{"formula": "HfSi3O8", "sg": "P1", "case": "silicon interstitial", "xc": "ML-DD-RSH-CAM", "remark": "further charges may be stable", "ε(0/+) − E_v [eV]": 6.5}
{"formula": "Zr2Au2GaSb", "sg": "I-42d", "case": "Ga vacancy", "xc": "ML-hybrid DFT (HSE06)", "remark": "further charges may be stable", "ε(0/+) − E_v [eV]": 0.5}
{"formula": "ordered Mg0.8Cd0.2Se", "sg": "I-4", "case": "magnesium interstitial", "xc": "ML-r2SCAN+rVV10 with HSE06 band edges", "remark": "further charges may be stable", "ε(0/+) − E_v [eV]": 3.0}
{"formula": "GaP", "sg": "P63mc", "case": "gallium interstitial", "xc": "ML-hybrid DFT (HSE06)", "remark": "further charges may be stable", "ε(0/+) − E_v [eV]": 2.2}
{"formula": "ordered Mg0.25Zn0.75O", "sg": "Cm", "case": "substitutional iridium impurity at the zinc site", "xc": "ML-r2SCAN with HSE06 band edges", "remark": "further charges may be stable", "ε(0/+) − E_v [eV]": 2.1}
{"formula": "Ta7BiO19", "sg": "P6322", "case": "vacancy on the bismuth sublattice", "xc": "ML-r2SCAN with HSE06 band edges", "remark": "further charges may be stable", "ε(0/+) − E_v [eV]": 1.1}
{"formula": "CaO", "sg": "Fm-3m", "case": "substitutional chlorine impurity at the oxygen site", "xc": "ML-r2SCAN with HSE06 band edges", "remark": "further charges may be stable", "ε(0/+) − E_v [eV]": 5.3}
{"formula": "SnMg3Li2P4", "sg": "P-42m", "case": "lithium on the phosphorus site", "xc": "ML-hybrid DFT (HSE06)", "remark": "further charges may be stable", "ε(0/+) − E_v [eV]": 1.0}
{"formula": "C4H8Zn2O8", "sg": "P-1", "case": "O vacancy", "xc": "ML-hybrid DFT (HSE06)", "remark": "further charges may be stable", "ε(0/+) − E_v [eV]": 1.8}
{"formula": "C13H17NOS", "sg": "P-1", "case": "vacancy on the oxygen sublattice", "xc": "ML-hybrid DFT (HSE06)", "remark": "further charges may be stable", "ε(0/+) − E_v [eV]": 0.6}
{"formula": "ZrZnBi2O6", "sg": "R3", "case": "substitutional manganese impurity at the zirconium site", "xc": "ML-r2SCAN with HSE06 band edges", "remark": "further charges may be stable", "ε(0/+) − E_v [eV]": 1.2}
{"formula": "K8Pd3H8", "sg": "C2/m", "case": "interstitial Pd", "xc": "ML-DD-RSH-CAM", "remark": "further charges may be stable", "ε(0/+) − E_v [eV]": 1.3}
{"formula": "MgSe2O5", "sg": "Pbcn", "case": "Cl on O's site", "xc": "ML-r2SCAN with HSE06 band edges", "remark": "further charges may be stable", "ε(0/+) − E_v [eV]": 2.3}
{"formula": "ordered In0.875Al0.125P", "sg": "F-43m", "case": "vacancy on the phosphorus sublattice", "xc": "ML-r2SCAN with HSE06 band edges", "remark": "further charges may be stable", "ε(0/+) − E_v [eV]": 1.1}
{"formula": "ScCuLa2Se5", "sg": "Cmc21", "case": "substitutional zirconium impurity at the lanthanum site", "xc": "ML-r2SCAN+rVV10 with HSE06 band edges", "remark": "further charges may be stable", "ε(0/+) − E_v [eV]": 1.0}
{"formula": "Sr3B2S6", "sg": "C2/c", "case": "substitutional aluminum impurity at the strontium site", "xc": "ML-hybrid DFT (HSE06)", "remark": "further charges may be stable", "ε(0/+) − E_v [eV]": 2.1}